Estimates for ideal, clean interfaces

Calculations on a film of NbPd$_3$(101) [I4/mmm] on YAg(111) [Pm-3m] with ML-estimated r²SCAN+rVV10 yield a work of separation per unit area of 3.37 J/m2.

With ML-estimated r²SCAN+rVV10, we obtain for Pm-3m NbIr3(100) on Fd-3m MgSc2S4(100) (remark: this method failed a lab check: work of separation) a work of separation per unit area of 2.34 J/m2.